According to ML-r2SCAN+rVV10, amorphous Si16.9Al12.1Hf11.3O29.8N29.8 (remark: a learned potential made the glass) has a density of 5.2 g/cm³.